* FrRbRhF6 (P21): ML-r2SCAN and HSE06 below-gap reflectance 0.041